Surrogate-model predictions

Within ML-estimated r2SCAN+rVV10, Pm-3m YbHg(110) on P63/mmc Ti(10-11) is found to have a work of separation W_sep of 2.6 J m⁻². Ir(001) bonded to MoC(10−10) (tungsten carbide type) was studied in ML-estimated r2SCAN+rVV10 (remark: this method has passed no lab check, and failed one on pairs that react), where its work of separation W_sep equals 5.4 J m⁻².